Please note that all values here are machine-learned estimates of the indicated method's results, not actual calculations or measurements. Some random noise has been added.

The ML-HSE06 value of the defect-pair binding energy (all species neutral, positive for attraction) for a pair of adjacent defects in Ge comprising a single Mo atom replacing Ge and P on a host lattice site is 1.94 eV.
Next is the Pb(001)/tugarinovite-type WO2(111) boundary decorated with Cr at 10.9 atoms per nm² (remark: not checked against measurements), where ML-r2SCAN puts the interfacial work of separation at 1.4 J/m2.
Within the ML-r2SCAN+rVV10 approximation, the film-substrate work of separation (including relaxation, with the impurity remaining on the surface where it is more stable) for Au(001) in contact with rock salt-type TiN(001) across an interface containing N at 8.7 atoms per nm² (remark: this method has passed no lab check, and failed one on pairs that react) takes the value about 1.2 J/m².
[ML-r2SCAN] The relaxed interfacial work of separation for the Pt(001)-on-α-cristobalite-type SiO2(111) interface carrying F at 0.14 monolayer coverage (remark: not checked against measurements) is 0.29 J/m2.
Method: ML-HSE06; property: defect binding energy (pair and separate parts all uncharged, positive means bound); structure: one Ag atom in an interstitial position and Al occupying one Ge site side by side in quartz-type GeO2; value: 4.99 eV.
ML-r2SCAN work of adhesion (energy per area to part the interface into relaxed surfaces, leaving the impurity where the energy is lower) for a film of Pt(001) on SrHfO3(001) (orthorhombic perovskite structure) with 1.4e15 atoms/cm² of H at the interface (remark: not checked against measurements): 0.7 J/m2.
Modelling an overlayer of Os(0001) on Ta2C(01-12) (anti-CdI2 structure) with a sheet density of 5.5e14 B atoms per cm² at the buried interface (remark: not checked against measurements) with ML-r2SCAN, one finds that the relaxed work of separation is 5.01 J/m2.
The ML-HSE06 number for the binding energy (cost of moving the two defects far apart, all species neutral) of the As_Si substitutional defect immediately neighbouring one Zr atom in an interstitial position in SiGe (F-43m) is about 0.39 eV.
The ML-r2SCAN dopant segregation energy (best interface site relative to the semiconductor interior, negative if the interface is preferred) for Sn at a site normally held by Si at the interface of Cd on Si(110) (remark: an idealized interface) is -0.31 eV.
Note on one N atom in an interstitial position where V3Ge (relaxed from COD 1538974) meets Si(110) (remark: an idealized interface): best-site segregation energy with ML-r2SCAN is -1.2 eV.
For the interface between Co(0001) and ZrO2(001) (baddeleyite structure) containing 7.5e14 O atoms per square centimetre (remark: not checked against measurements), the ML-r2SCAN separation energy per unit area (after relaxation, impurity kept on the side that minimizes the energy) is 0.9 J/m².
With ML-HSE06, the overall binding energy for a monovacancy with two P and one Ga substituted in its first shell in silicon (remark: all defects neutral) is about 4.5 eV.
The ML-HSE06 prediction for the pair stabilization energy (energy saved by combining two neutral defects into a neutral complex) of a defect pair in CaF2 (Fm-3m) with a single O atom replacing F next to one Ta atom in an interstitial position is 7.1 eV.
Checked the ML-r2SCAN+rVV10 interfacial work of separation (both surfaces relaxed, impurity retained by the one that binds it more strongly) for an interface holding 1.1e15 atoms/cm² of C between CuPd(110) and monoclinic tungsten trioxide-type WO3(010) (remark: this method failed a lab check: a work of adhesion's change between two substrates) and got about 0.8 J/m².
For the defect binding energy (pair and separate parts all uncharged, positive means bound) of Br occupying one O site directly beside W at an interstitial site in HfO2 (P21/c), ML-HSE06 yields about -0.57 eV.
Going by ML-r2SCAN+rVV10, the relaxed interfacial work of separation for Ru(0001) on B-ended aluminium diboride-type HfB2(0001) with Cl at a coverage of 1/3 ML trapped beneath the film (remark: this method has passed no lab check, and failed one on pairs that react) should be 0.59 J/m².
As for bulk 2H-WS2 containing Be at a site normally held by W and the V_W defect as nearest neighbours, the neutral complex binding energy with ML-HSE06 comes out at 0.6 eV.
